Surrogate-model predictions

formula  system  method  binding energy (attraction positive) for W_Mo(0) + Y_Mo(-1) → W_Mo–Y_Mo(-1) [eV]
bulk 2H-MoS2  complex of W on the Mo site and Y in place of one Mo atom  surrogate HSE06  -0.04